| formula | symmetry | functional | remark | top optical phonon [cm-1] |
|---|---|---|---|---|
| WAl2Se4 | Cmmm, orthorhombic | ML-r2SCAN+rVV10 | without LO-TO splitting | 419 |
| Cs2Rb2PtO4 | C2/m, monoclinic | ML-r2SCAN meta-GGA | without LO-TO splitting | 648 |
| La4Au3Al | Pmm2 | ML-r2SCAN meta-GGA | without LO-TO splitting | 174 |
| Ca2ZrHfSi2O10 | Pna21 | ML-HSE06 hybrid DFT | without LO-TO splitting | 1039 |